Learned estimates of DFT results (not first-principles results).

We ran ML-r²SCAN on Au₄Pd₁₅Bi (P4/mmm, tetragonal) and found that its small-sphere absorption in water over the 400–700 nm range is 17.4 μm²/μm³.

When antiperovskite Sm₃AlC is calculated with ML-r²SCAN, the small-sphere absorption in water over the 400–700 nm range is 13.4 μm²/μm³.

We ran ML-r²SCAN on Y₅Zn₆Co₄Au₃ (R3m, rhombohedral) and found that its small-sphere absorption in water over the 400–700 nm range is 19.1 μm²/μm³.

We ran ML-r²SCAN on CaZnPd₄ (F4̄3m, cubic) and found that its small-sphere absorption in water over the 400–700 nm range is 19.6 μm²/μm³.